Estimates for ideal, clean interfaces

{"compound": "film of MgMoN2(0001) on CdP2(110)", "method": "ML-estimated r2SCAN+rVV10", "work of separation [J/m²]": 1.64}
{"compound": "film of Ta2C(10-10) on InI(010)", "method": "ML-estimated r2SCAN+rVV10", "remark": "this method failed a lab check: work of separation", "work of separation [J/m²]": 2.26}
{"compound": "film of BaAg2(011) on RbO(001)", "method": "ML-estimated r2SCAN+rVV10", "remark": "this method failed a lab check: work of separation", "work of separation [J/m²]": 0.26}
{"compound": "film of SrGa4(101) on V(110)", "method": "ML-estimated r2SCAN+rVV10", "work of separation [J/m²]": 3.21}
{"compound": "film of CaO(100) on InTaO4(010)", "method": "ML-estimated r2SCAN+rVV10", "work of separation [J/m²]": 0.92}
{"compound": "Pm-3m MgPd(111) on Cmcm Nb2B3(010)", "method": "ML-estimated r2SCAN+rVV10", "work of separation [J/m²]": 3.39}
{"compound": "film of RuO2(100) on PtSi(100)", "method": "ML-estimated r2SCAN+rVV10", "work of separation [J/m²]": 2.34}
{"compound": "film of RuAl(111) on LaCu2(0001)", "method": "ML-estimated r2SCAN+rVV10", "work of separation [J/m²]": 4.77}
{"compound": "ZrSiO4(100) covered by RuAl(110)", "method": "ML-estimated r2SCAN+rVV10", "remark": "this method failed a lab check: a work of adhesion's change between two substrates", "work of separation [J/m²]": 1.08}
{"compound": "Fm-3m NaF(100) on R-3m CuRhO2(10-14)", "method": "ML-estimated r2SCAN+rVV10", "work of separation [J/m²]": 0.34}
{"compound": "film of Ti4O5(100) on PrMg2(100)", "method": "ML-estimated r2SCAN+rVV10", "work of separation [J/m²]": 2.32}
{"compound": "film of CaF2(111) on NaYS2(10-11)", "method": "ML-estimated r2SCAN+rVV10", "work of separation [J/m²]": 0.72}
{"compound": "film of PbS(100) on Sr3Ti2O7(001)", "method": "ML-estimated r2SCAN+rVV10", "work of separation [J/m²]": 0.58}
{"compound": "film of TiN(100) on AlB2-type YSi2(10-10)", "method": "ML-estimated r2SCAN+rVV10", "work of separation [J/m²]": 1.21}
{"compound": "P63/m Nb3Te4(10-10) on Pnma Pd3B(001)", "method": "ML-estimated r2SCAN+rVV10", "work of separation [J/m²]": 1.72}
{"compound": "film of ScRh3(100) on TiAlN2(001) [rock salt (100)]", "method": "ML-estimated r2SCAN+rVV10", "work of separation [J/m²]": 3.75}
{"compound": "film of Au(100) on La2BiO2(101)", "method": "ML-estimated r2SCAN+rVV10", "work of separation [J/m²]": 1.53}
{"compound": "P4/nmm NdSF(001) on P-3m1 Nd2O3(0001)", "method": "ML-estimated r2SCAN+rVV10", "work of separation [J/m²]": 0.97}
{"compound": "film of Cd(10-10) on PdSi(011)", "method": "ML-estimated r2SCAN+rVV10", "work of separation [J/m²]": 1.81}
{"compound": "film of MnSb(10-10) on Nb(110)", "method": "ML-estimated r2SCAN+rVV10", "work of separation [J/m²]": 2.75}
{"compound": "Fd-3m Bi2Ru2O7(111) on Fm-3m Li2Se(111)", "method": "ML-estimated r2SCAN+rVV10", "remark": "this method failed a lab check: work of separation", "work of separation [J/m²]": 0.68}
{"compound": "Fm-3m Cu(110) on Pnma ZrGe(001)", "method": "ML-estimated r2SCAN+rVV10", "work of separation [J/m²]": 2.66}
{"compound": "film of NaBr(110) on ferroelectric orthorhombic ZrO2(110)", "method": "ML-estimated r2SCAN+rVV10", "work of separation [J/m²]": 0.81}
{"compound": "film of cubic CdSe(100) on BaMg2P2(10-11)", "method": "ML-estimated r2SCAN+rVV10", "work of separation [J/m²]": 0.95}